Estimates, from a fitted model

ML-estimated enthalpy of formation [eV/atom]:
CrH6CuO7 = -1.13
orthorhombic Ag3TlSe3 (Pnma, no. 62) = -0.17
Cr2H = 0.00
HfFe = -0.29
ClCF7 = -1.13
RbIBr2 = -1.12
orthorhombic BaLiN (Pnma, no. 62) = -0.57
MnHgSeCl = -0.81